Surrogate-model predictions

Within estimated r²SCAN+rVV10, Fm-3m Pd(110) on P-6m2 InSe(0001) (remark: this method failed a lab check: work of separation) is found to have a W_sep of 1.23 J/m².
a film of trigonal Ta2C(10-10) on cubic TiC(100) was studied in estimated r²SCAN+rVV10, where its W_sep equals 4.64 J/m².
Within estimated r²SCAN+rVV10, a film of cubic V3Sb(100) on cubic VH2(111) is found to have a W_sep of 2.91 J/m².
Within estimated r²SCAN+rVV10, a film of tetragonal YSi2(101) on cubic Xe(111) (remark: this method failed a lab check: work of separation) is found to have a W_sep of 0.22 J/m².
Within estimated r²SCAN+rVV10, a film of monoclinic TiO(201) on cubic BaSnO3(110) (remark: this method failed a lab check: work of separation) is found to have a W_sep of 3.32 J/m².
a film of hexagonal BaAgP(0001) on hexagonal Sc2O2S(0001) was studied in estimated r²SCAN+rVV10, where its W_sep equals 0.45 J/m².
Pbcn W2C(010) on R-3m NaHF2(01-12) was studied in estimated r²SCAN+rVV10 (remark: this method failed a lab check: work of separation), where its W_sep equals 1.02 J/m².
Within estimated r²SCAN+rVV10, a film of Heusler Co2MnGe(110) on α2-Ti3Al(0001) is found to have a W_sep of 4.61 J/m².